Estimated by a model fitted to DFT

Calculations on Fd-3m Ti2C(110) on Fm-3m Ir(110) with ML-estimated r2SCAN+rVV10 yield a work of interfacial separation of 5.7 J/m^2.

Calculations on cubic Mo3Ge(111) grown on antifluorite K2S(111) with ML-estimated r2SCAN+rVV10 (remark: this method failed a lab check: work of separation) yield a work of interfacial separation of 0.7 J/m^2.

With ML-estimated r2SCAN+rVV10, we obtain for orthorhombic NiSi(011) grown on cubic PtAl(100) a work of interfacial separation of 2.6 J/m^2.

Calculations on Pnma PdSi(101) on Pmmn Cu3Al(021) with ML-estimated r2SCAN+rVV10 yield a work of interfacial separation of 2.9 J/m^2.